The (001) facet of Mg₃Co₇ intermetallic (space group P4/mmm, no. 123) was studied in ML-r2SCAN+rVV10, where its surface energy σ equals 1.1 J/m^2.
Al on Zn's site in Zn2SnO4 (space group P4122) was studied in ML-r2SCAN with HSE06 band edges (remark: further charges may be stable), where its (1+/0) defect level above the top of the valence band equals 3.2 eV.